Machine-learning estimates for known or invented materials (not simulated directly)

With ML-r2SCAN+rVV10 with HSE06 band edges, we obtain for Ia-3 Gd2O3(110) on P42/mnm SnO2(100), fit 2 (remark: 4f levels left out) a ΔE_v (Gd2O3 relative to SnO2) of 1.08 eV.
With ML-r²SCAN, we obtain for a neutral vacancy on the barium sublattice (V_{Ba}) in barium nickel arsenide BaNi2As2 (Pm) (under barium-rich conditions) an energy of formation of 3.63 eV.